Crystal	Space group	Functional	Remark	Result
La15GaCo14Si14C8	Pm	ML-DFT-r2SCAN	-	enthalpy of formation -0.56 eV atom⁻¹
amorphous As20S66Te14	-	ML-r2SCAN+rVV10	a learned potential made the glass	energy of formation from the elements 0.05 eV atom⁻¹